Estimated by a model fitted to DFT

hexagonal V2GaC(0001)/tetragonal NiSi3P4(102) junction by surrogate r2SCAN+rVV10 (remark: this method failed a lab check: work of separation) → work of separation 3.64 J/m^2